crystal, functional, remark, electron barrier [eV]
"Hf2Pd on Si(110), with segregated Mg", ML-r2SCAN with HSE06 band edges, this method failed a lab check, 0.35
CaAu5 on F-terminated diamond(001), ML-r2SCAN with HSE06 band edges, this method failed a lab check, 0.91